Learned estimates of DFT results for possibly hypothetical materials.

With ML-r²SCAN+rVV10, we obtain for amorphous Hf55Si39Pd6 oxide (remark: a learned potential made the glass) a mean coordination of the cations of 5.2.